Surrogate-model predictions

1. TiTc(111)/MgO(100) junction: ML-r2SCAN+rVV10 (remark: this method failed a lab check: work of separation) work of separation 1.12 J/m²
2. TmIn₃(110)/K₃AuO(110) junction: ML-r2SCAN+rVV10 (remark: this method failed a lab check: work of separation) work of separation 0.92 J/m²